- tetragonal La4In14PdRh [#141]: ML-DFT (r2SCAN) lowest plasma frequency ω_p 2.39 eV
- tetragonal PtIn4 [#139]: ML-DFT (r2SCAN) lowest plasma frequency ω_p 6.47 eV
- orthorhombic La3Ir2Ga2 [#57]: ML-DFT (r2SCAN) lowest plasma frequency ω_p 1.45 eV
- tetragonal Sc5Hf4Zn [#123]: ML-DFT (r2SCAN) lowest plasma frequency ω_p 1.44 eV
- monoclinic Zr3Zn3Co4Au2 [#6]: ML-DFT (r2SCAN) lowest plasma frequency ω_p 1.66 eV
- tetragonal Zr2Ru5MgGe2 [#127]: ML-DFT (r2SCAN) lowest plasma frequency ω_p 2.15 eV
- NiSe [P4/nmm]: ML-r2SCAN+rVV10 lowest plasma frequency ω_p 2.70 eV
- tetragonal Hf4Fe3Cu [#82]: ML-DFT (r2SCAN) lowest plasma frequency ω_p 2.59 eV
- Ru2GaP [Cmcm]: ML-DFT (r2SCAN) lowest plasma frequency ω_p 2.91 eV
- hexagonal Y3FeIn2Ni3 [#189]: ML-DFT (r2SCAN) lowest plasma frequency ω_p 2.01 eV
- trigonal YAl2Sn2 [#164]: ML-DFT (r2SCAN) lowest plasma frequency ω_p 2.44 eV
- Hf4Pd3Pt2Se18 [C2/m]: ML-r2SCAN+rVV10 lowest plasma frequency ω_p 0.28 eV
- orthorhombic Zr3Ta4Al4V [#74]: ML-DFT (r2SCAN) lowest plasma frequency ω_p 2.03 eV
- ScCu4Si2 [R-3m]: ML-DFT (r2SCAN) lowest plasma frequency ω_p 4.73 eV
- tetragonal BaSrIn2Cu4Pt4 [#139]: ML-DFT (r2SCAN) lowest plasma frequency ω_p 3.33 eV
- Cs2Sc2Sb2S [I4/mmm]: ML-r2SCAN+rVV10 lowest plasma frequency ω_p 0.88 eV
- tetragonal CuNiTe2 [#115]: ML-DFT (r2SCAN) lowest plasma frequency ω_p 3.77 eV
- hexagonal Ta3Mo3Nb [#176]: ML-DFT (r2SCAN) lowest plasma frequency ω_p 5.36 eV
- monoclinic La2Ga3Ni2Pd2 [#12]: ML-DFT (r2SCAN) lowest plasma frequency ω_p 3.03 eV
- orthorhombic Ba7Al3N2 [#65]: ML-DFT (r2SCAN) lowest plasma frequency ω_p 1.45 eV
- monoclinic Al6MoIn5 [#12]: ML-DFT (r2SCAN) lowest plasma frequency ω_p 3.34 eV
- MnP-type rhodium monogermanide: ML-DFT (r2SCAN) lowest plasma frequency ω_p 2.48 eV
- BaPd3Al2 [Cmcm]: ML-DFT (r2SCAN) lowest plasma frequency ω_p 2.76 eV
- orthorhombic LaAu2Al4 [#65]: ML-DFT (r2SCAN) lowest plasma frequency ω_p 3.84 eV